Task: estimate the ML-r²SCAN+rVV10 result for Ag(111)/Sb$_2$O$_3$(100) (valentinite type) (remark: this method failed a lab check).
Answer: work of interfacial separation per unit area 0.36 J/m2